| formula | symmetry | system | method | remark | result |
|---|---|---|---|---|---|
| Ag3P2Te8 | P-3m1 | - | ML-r2SCAN+rVV10 | - | free-carrier plasma frequency 2.54 eV |
| rhombohedral Y₈SiTe₄Se₃ | R-3m, #166 | (0001) surface plane | ML-r2SCAN+rVV10 | - | WF 4.37 eV |
| tetragonal AsPO₅ | P4₁2₁2, #92 | - | ML-r²SCAN | - | directionally averaged lattice thermal conductivity κ_l at 300 K for a monoisotopic composition (Peierls–Boltzmann equation, r2SCAN) 9.6 W/m·K |
| monoclinic magnesium metavanadate | C2/m, #12 | chlorine substitutional on oxygen | ML-r2SCAN with HSE06 band edges | further charges may be stable | (0/+) CTL above the VBM 2.53 eV |
| Fm-3m DyH2(111) on I-43d Bi4Si3O12(110) | - | - | ML-r2SCAN+rVV10 | this method failed a lab check | work of separation per unit area 1.77 J/m² |
| monoclinic ordered Ga₀.₂₅Al₀.₇₅N | Cm, #8 | interstitial aluminum (Alᵢ) diffusion, ion charge: 3, path: the easiest | ML-HSE06 on a learned potential's paths | - | migration energy 1.15 eV |
| monoclinic Sr₂Lu₂GeS₆ | C2/m, #12 | (401) surface plane | ML-r²SCAN | - | surface energy 0.45 J/m² |
| amorphous hafnium aluminum zirconium oxynitride (Al/(Hf+Al+Zr) = 0.17, Zr/(Hf+Al+Zr) = 0.06, N/(N+O) = 0.11) | - | - | ML-r2SCAN+rVV10 | a learned potential made the glass | density 8.59 g cm⁻³ |
| Ag2PO4 | Fddd | (110) surface | ML-GGA-PBEsol | - | WF 6.49 eV |
| RhGa in contact with AlGaAs₂(001) | - | - | ML-r2SCAN with HSE06 band edges | this method failed a lab check | electron injection barrier 0.96 eV |
| monoclinic aluminum monoselenide | C2/m, #12 | (001) surface plane, from the bulk band edges | ML-HSE | - | VBM depth below vacuum 5.77 eV |
| In₀.₅₆₂₅Al₀.₄₃₇₅As₀.₈₇₅P₀.₁₂₅/In₀.₆₈₇₅Ga₀.₃₁₂₅P heterojunction (substrate: GaAs(001)) | - | - | ML-HSE06 with spin–orbit coupling | this method failed a lab check | hole barrier from the first layer into the second layer 0.30 eV |